Calculated results with some random noise added

According to approximate r2SCAN, H migration by the interstitial mechanism in Al2O3 (C2/m) (θ-phase, charge +1) has a migration barrier (along [0 1 0]) of 0.1 eV.